Estimates, from a fitted model

For each compound: ML-estimated direct band gap [electronvolts]; ML-estimated bulk modulus [gigapascals]
GeS0.45Se0.55: 1.35 38.6
CaCu3Zr4O12: 2.42 190
Cs2I5In: 2.62 9.4
CeMoN3: 1.38 182
Ni0.86Cr0.14WO4: 2.76 168
BaTi0.96Zr0.04O3: 3.55 122
Ba5Nb4Hf3O21: 4.05 120
Cu4TiO4: 1.76 103
rhombohedral Ag3As0.31Sb0.69S3 (space group R3c): 1.95 28.8
MgSb2: 1.25 34.5
RuSe3: 0.87 76
Se13Sr4Tl6: 1.41 30.0
VTiNbAg4O9: 2.54 95
BaCuErSe3: 2.17 51
RbNaBiI5: 2.22 11.3
InCuRh6Pb4Se6: 0.64 100